Surrogate-model predictions

ML-predicted r2SCAN+rVV10 predicts that Im-3m Nb(110) on F-43m ScPtSb(100) (remark: this method failed a lab check: work of separation) has an ideal work of separation of 2.52 J/m^2.

ML-predicted r2SCAN+rVV10 gives a Sb2Se3 (100) [Pnma]/NaBr (110) [Fm-3m] stack an ideal work of separation of 0.24 J/m^2.

ML-predicted r2SCAN+rVV10 predicts that a HfIr3 (100) [Pm-3m]/ThNi2 (10-10) [P6/mmm] stack has an ideal work of separation of 5.95 J/m^2.

ML-predicted r2SCAN+rVV10 gives a BaZnOS (010) [Cmcm]/Si3N4 (10-10) [P6_3/m] stack an ideal work of separation of 1.11 J/m^2.

ML-predicted r2SCAN+rVV10 predicts that a TiH2 (101) [I4/mmm]/NdMg2 (111) [Fd-3m] stack has an ideal work of separation of 1.8 J/m^2.

ML-predicted r2SCAN+rVV10 gives P-6m2 LiPd(0001) on I4/mcm Zr2Si(001) an ideal work of separation of 3.9 J/m^2.

ML-predicted r2SCAN+rVV10 predicts that P63/mmc Tm(10-11) on Fm-3m NbN(100) has an ideal work of separation of 2.93 J/m^2.

ML-predicted r2SCAN+rVV10 predicts that a DyH2 (111) [Fm-3m]/KNdS2 (0001) [R-3m] stack (remark: this method failed a lab check: work of separation) has an ideal work of separation of 0.17 J/m^2.